Estimates, from a fitted model

For each compound: ML-estimated formation enthalpy per atom [eV atom⁻¹]; ML-estimated average atomic volume [Å³]
Tl2LiLuCl6 -1.89 27
InMgCa2P3 -0.98 23
Co3Zn2Zr2N7 -0.64 10.9
cubic Ba3N2 (Ia-3, #206) -0.66 28
NH4AlW2Se8 -0.40 21
Co2Cu3 0.07 11.5
BaPO3 -3.09 16.6
O4Ti3 -3.09 10.3
FeP0.364N0.546 (F-43m) -0.39 10.0
Ti3As2 -0.98 16.4
LuCa4 0.00 41
PtCa2O4 -2.28 12.4
Sn3I2S2 -0.48 30
SmOF -4.18 14.2
IF4 -1.49 16.2
MnSc -0.16 17.7
Cu2Gd2Tb -0.23 24
SrCe0.99Ho0.01O2.975 -3.53 15.7
GdCr3 0.05 16.6
LuKF4 -3.97 15.4
Rh2CdMn -0.30 15.2
Mo5P3 -0.53 14.2
InPS3 -0.49 22
LaRb2LiCl6 -2.46 29